| Compound | Symmetry | Theory | Result |
|---|---|---|---|
| LiIrPt2 | Fm-3m | ML-DFT-r2SCAN | interband imaginary permittivity ε″ at 2 eV 23 |
| Al-Co-Cu-Ag compound Al20Co5Cu3Ag2 | R-3m, No. 166 | ML-DFT-r2SCAN | width of the energy range where the principal components of Re ε differ in sign 0.00 eV |